Surrogate-model predictions

Formula, Theory, Remark, Work of separation [J/m²]
Pnnm CuSe2(001) on P-3m1 Ta2C(10-10), ML-estimated r2SCAN+rVV10, -, 4.4
Ru(0001) on Sn-terminated orthorhombic perovskite-type SrSnO3(010), ML-estimated r2SCAN+rVV10, this method failed a lab check: a work of adhesion's change between two substrates, 2.29
Ti(10-11)/MoP2(010) stack, ML-estimated r2SCAN+rVV10, -, 4.69
Cd(0001) on calcium hexaboride-type LaB6(111), ML-estimated r2SCAN+rVV10, "this method has passed no lab check, and failed one on pairs that react", 0.94
tetragonal GeO2(101)/Ca2SiO4(110) stack, ML-estimated r2SCAN+rVV10, -, 0.64
SrCaGe(001)/MgGeN2(010) stack, ML-estimated r2SCAN+rVV10, -, 1.39
P63/mmc Sr(10-11) on Fm-3m Fe3Si(110), ML-estimated r2SCAN+rVV10, -, 1.79
Hf3AlN(001)/Pd2Si(11-21) stack, ML-estimated r2SCAN+rVV10, -, 3.57
CuPd(110) on KMgF3(110) (cubic perovskite structure), ML-estimated r2SCAN+rVV10, this method failed a lab check: a work of adhesion's change between two substrates, 0.53
F-43m GaP(110) on P-4m2 Si3Ge(110) [diamond structure (100)], ML-estimated r2SCAN+rVV10, -, 1.83
Fm-3m Li2S(110) on P2/c GdTaO4(001), ML-estimated r2SCAN+rVV10, -, 0.92
Au(111)/Xe(111) stack, ML-estimated r2SCAN+rVV10, this method failed a lab check: work of separation, 0.29
LiTl(110)/Hf3AlN(021) stack, ML-estimated r2SCAN+rVV10, -, 2.07
PdCoO2(01-12)/HfC(100) stack, ML-estimated r2SCAN+rVV10, -, 1.54
Ti2GaN(10-10)/TiH2(112) stack, ML-estimated r2SCAN+rVV10, -, 1.46
P3121 Se(10-10) on P-3m1 Ba5Ta4O15(0001), ML-estimated r2SCAN+rVV10, -, 0.39
R-3m Sb(0001) on Fm-3m Li2O(111), ML-estimated r2SCAN+rVV10, this method failed a lab check: work of separation, 0.29
YMg(111)/TiW(111) [bcc (111)] stack, ML-estimated r2SCAN+rVV10, -, 3.15
HfIr3(100)/TaIr3(111) stack, ML-estimated r2SCAN+rVV10, -, 5.6
TiN(100)/AlO2H(100) stack, ML-estimated r2SCAN+rVV10, this method failed a lab check: work of separation, 0.47
Ag2F(01-11)/Ti2InN(0001) stack, ML-estimated r2SCAN+rVV10, -, 4.02
Al(100)/Lu(10-10) stack, ML-estimated r2SCAN+rVV10, -, 2.79
Fm-3m ThSe(100) on I-42m Cu2CdSnTe4(001), ML-estimated r2SCAN+rVV10, this method failed a lab check: work of separation, 1.19
TaSb2(10-1)/Cu2ZnSiS4(010) stack, ML-estimated r2SCAN+rVV10, this method failed a lab check: work of separation, 0.36
Fm-3m AcH2(111) on R-3m RbSmO2(0001), ML-estimated r2SCAN+rVV10, this method failed a lab check: work of separation, 0.14
ThO2(110)/KDyS2(10-14) stack, ML-estimated r2SCAN+rVV10, -, 1.15
YScO3(001)/MgB7(010) stack, ML-estimated r2SCAN+rVV10, -, 1.8
TiSi2(001) (Fddd)/TiAlN2(001) [rock salt (100)] stack, ML-estimated r2SCAN+rVV10, -, 2.53
W2C(101)/TaSe3(10-1) stack, ML-estimated r2SCAN+rVV10, -, 1.82
NbSi2(0001)/HfIr3(111) stack, ML-estimated r2SCAN+rVV10, -, 5.31
Pd3Te2(021)/IrGe(001) stack, ML-estimated r2SCAN+rVV10, -, 2.13
PdCoO2(01-15)/Ta2Ni(110) stack, ML-estimated r2SCAN+rVV10, -, 4.82